Values estimated by a neural network.

Calculations on Sr₆SbO₈ (space group Fm-3m) with ML-r²SCAN yield a single-crystal elastic constant C44 of 50.2 GPa. Calculations on Ba₂AlV₂O₉H (space group P2₁/m) with ML-r²SCAN+U yield a transverse acoustic velocity of 2.78 km/s. Calculations on a cubic KCl(100)/tetragonal Sr₂TiO₄(001) stack with ML-r²SCAN+rVV10 yield an interface dipole potential of 0.17 eV. Calculations on Zr₉GeSe₁₆ (space group C2/m) with ML-r²SCAN yield a cohesive energy Ec of 5.14 eV atom⁻¹. Calculations on RhInCa₃O₆ (space group R-3c) (T/K = 300) with ML-r²SCAN yield a phonon thermal conductivity for a grain size of 100 nm of 3.28 W/mK. With ML-r²SCAN+rVV10, we obtain for Fr₄BrCl₃F₄ (space group R3m) a single-crystal elastic constant C11 of 33 GPa. Calculations on Nd₂Ca₂O₅ (space group P2₁/c) with ML-r²SCAN yield a single-crystal elastic constant C13 of 72 GPa. Calculations on BaLaTlTe2Se (space group Cmcm) with ML-r²SCAN and r²SCAN+rVV10 yield an electronic part of the polarisability (αel) of 35.5 Å³ per formula unit. With ML-r²SCAN+rVV10 shifted to the HSE06 gap, we obtain for Ag2GeSe2S (space group Cmc21) a n at 589 nm of 3.16. Calculations on Bi₂Ti₃HfP₂ (space group P3m1) with ML-r²SCAN yield an atomic volume of 19.5 Å3/atom. Calculations on SnZrPt₂ (space group Fm-3m) with ML-r²SCAN yield an optical reflectivity R at 550 nm of 46.6 %. Calculations on AuNb₆Ta (space group Amm2) with ML-r²SCAN yield a bulk modulus (K) of 188 GPa. Calculations on CuTl₁₆Sr₇O₄₈ (space group C2/m) with ML-HSE06 yield a largest local moment of 0.65 Bohr magnetons. With ML-r²SCAN, we obtain for RuCr5N3 (space group R3m) a N(EF) of 0.487 per eV per atom. With ML-r²SCAN, we obtain for Th₂GaNaO₆ (space group C2/c) an integrated IR intensity (strongest peak) of 1103 km/mol. Calculations on RhV₃ (space group Cmcm) with ML-r²SCAN yield a single-crystal elastic constant C33 of 381 GPa.